Properties predicted by machine learning for materials that may not exist (not calculations)

Sr2Dy2(B2O5)(BO3)2 (010) surface (space group P-1, no. 2) by ML-DFT-r2SCAN → surface energy 0.83 J/m²